Formula	Symmetry	System	Functional	Remark	E(+/0) - E_VBM [eV]
AlBeLa₃S₇	P6₃	Zr incorporated on the La sublattice (Zr(La))	ML-r2SCAN with HSE06 band edges	further charges may be stable	2.2